Estimated by a model fitted to DFT

ML-predicted DFT-HSE06 run on 3C-silicon carbide [F-43m, No. 216], Be_i-O_C pair finished: binding energy (positive if they attract) (O_C(+2) + Be_i(+2) → O_C–Be_i(+4)) = -2.02 eV
ML-estimated DFT-HSE06 run on monoclinic HfO2 [P21/c], Br on O's site next to C on O's site finished: binding energy (positive if they attract) (Br_O(-1) + C_O(-2) → Br_O–C_O(-3)) = 0.2 eV